Machine-learning estimates, not calculations

ML-estimated r2SCAN+rVV10 run on P4/mmm CoPt(001) on P42/mnm V8N(110) finished: work of separation (WoS) = 5.15 J m⁻²